Calculated results with some random noise added

approximate HSE06 gives the Si_Hf–Ba_Hf pair in monoclinic hafnium dioxide (space group P21/c) a binding energy (positive if they attract) (Fermi level at mid-gap) of 1.22 eV.
approximate HSE06 gives interstitial N next to interstitial O in 4H-SiC (space group P63mc) (remark: N_i–O_i can rearrange into a lower defect; N_i can rearrange into a lower defect) a binding energy (positive if they attract) (N_i(-1) + O_i(0) → N_i–O_i(-1)) of 1.77 eV.
approximate HSE06 gives the Ni_i–S_Si pair in diamond cubic elemental silicon (remark: S_Si–Ni_i(-1) has rearranged away from the named sites) a transition level above valence band (0/-1) of 0.96 eV.
approximate HSE06 gives F on N's site next to Sn on Ga's site in wurtzite GaN (space group P63mc) a binding energy (positive if they attract) (F_N(0) + Sn_Ga(+1) → F_N–Sn_Ga(+1)) of 1.45 eV.
approximate HSE06 gives the Mg_Al defect in θ-aluminium oxide a transition level above valence band (0/-1) of 0.14 eV.